The following values are all machine-learning estimates of the named functional's results, rather than calculations or measurements. Some random noise has been added.

For sodium(110)/ruthenium diboride-structured osmium diboride (110) with N at a coverage of 0.44 ML between film and substrate (remark: not checked against measurements), estimated r2SCAN gives the relaxed adhesion energy (work per area to split the interface, minimized over which surface keeps the impurity) as about 1.8 J/m².
Evaluating the work of separation after relaxation for ruthenium(0001) on CrB-structured tantalum monoboride (111) with Cl at a dose of 9.8e14 cm^-2 between them (remark: not checked against measurements) with estimated r2SCAN gives about 0.53 J/m².
Estimated relaxed separation energy per unit area for the interface between osmium(0001) and fluorite-structured calcium fluoride (111) containing 12.4 atoms/nm² of B (remark: this method failed a lab check: a work of adhesion's change between two substrates) (estimated r²SCAN+rVV10): about 0.4 J/m².
Modelling an interface holding 11.0 atoms/nm² of Zr between nickel(111) and Hf-terminated orthorhombic perovskite-structured strontium hafnate (010) (remark: this method failed a lab check: a work of adhesion's change between two substrates) with estimated r²SCAN+rVV10, one finds that the relaxed separation work is 2.1 J/m².
Within the estimated r2SCAN approximation, the relaxed separation work (lower of the values for leaving the impurity on the film or on the substrate) for a layer of zirconium(0001) on a substrate of A-type sesquioxide-structured lanthanum oxide (0001) with Al at an areal density of 12.2 nm^-2 sandwiched between them (remark: not checked against measurements) takes the value 1.56 J/m².
This section concerns the CuZn(110)/wurtzite-structured gallium nitride (10-10) stack with Cl at an areal density of 13.2 nm^-2 between the layers (remark: this method failed its lab check), whose work of separation after relaxation in estimated r²SCAN+rVV10 is 1.5 J/m².
Checked the estimated r2SCAN relaxed separation work for iridium(111)/zirconia(-111) (baddeleyite type) with H at a coverage of 0.57 ML between film and substrate (remark: not checked against measurements) and got about 0.6 J/m².
For reference, the estimated r2SCAN film-substrate work of separation (including relaxation, with the impurity remaining on the surface where it is more stable) for a layer of Al3Sc(111) on a substrate of tantalum nitride (001) (rock salt type) with 3.5 atoms of H per square nanometre sandwiched between them (remark: not checked against measurements) is 1.3 J/m².
For the copper(001)/Fe2P-structured palladium silicide (11-21) junction incorporating H impurities at 3.8e14 cm⁻² (remark: this method has passed no lab check, and failed one on pairs that react), the relaxed work of adhesion at the estimated r²SCAN+rVV10 level of theory is 2.63 J/m².
What does estimated r²SCAN+rVV10 give for the relaxed work of adhesion of TiO2-terminated cubic perovskite-structured strontium titanate (001) covered first with 0.58 ML of H and then with gold(111) (remark: this method failed a lab check: a work of adhesion's change between two substrates)? 0.7 J/m².
